Compound & Symmetry & Theory & Remark & Result \\
\hline
C16H18N2O3 & P21 & ML-r2SCAN+rVV10 & - & bulk modulus 12.5 GPa \\
β-Al0.75Ga1.25O3/β-In0.25Ga1.75O3 on β-In0.25Ga1.75O3(−201) & - & an ML model of a dielectric-dependent hybrid + SOC & this method failed a lab check & valence band offset Ev(β-Al0.75Ga1.25O3) − Ev(β-In0.25Ga1.75O3) -0.14 eV \\